Estimates for ideal, clean interfaces

* R-3 In6WO12(0001) on P-3m1 PtS2(0001): ML-estimated r2SCAN+rVV10 work per unit area to separate the interface into two free surfaces 0.4 J m⁻²
* Fd3̄m LaRu₂(111) on a F4̄3m AlP(110) substrate: ML-estimated r2SCAN+rVV10 (remark: this method failed a lab check: work of separation) work per unit area to separate the interface into two free surfaces 1.8 J m⁻²
* I4/mmm WSi₂(001) on a Cmcm SrSn(001) substrate: ML-estimated r2SCAN+rVV10 work per unit area to separate the interface into two free surfaces 1.6 J m⁻²
* Cmcm TiSi2(010) on P63/mmc Ru(10-11): ML-estimated r2SCAN+rVV10 work per unit area to separate the interface into two free surfaces 5.5 J m⁻²
* Fm3̄m TaC(100) on an I4/mmm WSi₂(001) substrate: ML-estimated r2SCAN+rVV10 work per unit area to separate the interface into two free surfaces 3.8 J m⁻²
* Ag(111) on top of Si-terminated Ti₃SiC₂(0001): ML-estimated r2SCAN+rVV10 (remark: this method has passed no lab check, and failed one on pairs that react) reversible work per unit area to separate the interface into two free surfaces 2.2 J m⁻²
* R3̄m Bi(0001) on an Im3̄m W(100) substrate: ML-estimated r2SCAN+rVV10 work per unit area to separate the interface into two free surfaces 2.2 J m⁻²
* P6/mmm LaGa₂(0001) on a P6₃mc AlN(112̄0) substrate: ML-estimated r2SCAN+rVV10 (remark: this method failed a lab check: work of separation) work per unit area to separate the interface into two free surfaces 2 J m⁻²
* P6̄2m Pt₂Ge(101̄0) on a P3̄m1 CaCd₂P₂(0001) substrate: ML-estimated r2SCAN+rVV10 (remark: this method failed a lab check: work of separation) work per unit area to separate the interface into two free surfaces 1.6 J m⁻²
* P6₃/mmc Ta₂GaC(0001) on an I4̄2m Cu₂HgGeS₄(001) substrate: ML-estimated r2SCAN+rVV10 (remark: this method failed a lab check: work of separation) work per unit area to separate the interface into two free surfaces 3.3 J m⁻²
* R-3m Sr2NI(10-14) on C2/m BaBiO3(111): ML-estimated r2SCAN+rVV10 work per unit area to separate the interface into two free surfaces 1.2 J m⁻²
* Fm-3m SrCl2(110) on Pm-3m BaZrO3(110): ML-estimated r2SCAN+rVV10 work per unit area to separate the interface into two free surfaces 0.8 J m⁻²
* Pm3̄m YZn(100) on a Pm3̄n V₃Sn(100) substrate: ML-estimated r2SCAN+rVV10 work per unit area to separate the interface into two free surfaces 3.5 J m⁻²
* Fm3̄m Ni(100) on a P3̄m1 CaCd₂Sb₂(101̄1) substrate: ML-estimated r2SCAN+rVV10 (remark: this method failed a lab check: work of separation) work per unit area to separate the interface into two free surfaces 2.2 J m⁻²
* C2/c BiVO₄(010) on a R3̄m CaCN₂(011̄2) substrate: ML-estimated r2SCAN+rVV10 work per unit area to separate the interface into two free surfaces 0.8 J m⁻²
* Im3̄m Cr(110) on a R3̄m RbTbSe₂(101̄4) substrate: ML-estimated r2SCAN+rVV10 (remark: this method failed a lab check: work of separation) work per unit area to separate the interface into two free surfaces 1.4 J m⁻²